# Values estimated by a neural network (not simulated directly)

When a ScSe(100) [Fm-3m]/Ca2V2O7(001) [P-1] Schottky contact is calculated with ML-r2SCAN+rVV10 with HSE06 band edges (remark: this method failed a lab check), the Schottky barrier Φ_n is 0.53 eV.